Estimates, from a fitted model

ML-estimated fundamental gap [electronvolts]
NaSbS₆ is 2.16
Sr4Hf0.5Zr0.5N4 is 1.83
KCrTe₂O₆ is 2.72
BaCdSnSe4 is 2.22
Pb₀.₄₈Sn₀.₅₂Te (lead tin telluride) (No. 225) is 0.07
Gd₄Ti₀.₈₅V₀.₁₅Se₄O₄ (No. 12) is 0.33
B₄.₉₅Gd₀.₀₅H₇S (No. 14) is 4.81
Sr₅B₃HO₉ is 5.68
KY(IO₃)₄ is 4.27
Fe₂GePbS₆ is 1.25
CsTl0.9Cu0.1P2Se8 is 1.78
Na₂Hg(SnS₃)₂ is 2.57
Li₀.₄Na₀.₆AsSe₂ is 1.63
Ca(SmO₂)₂ is 5.16
HoNi₀.₀₂Co₀.₉₈B₅O₁₀ is 4.01
PtI₂ (platinum iodide) is 1.66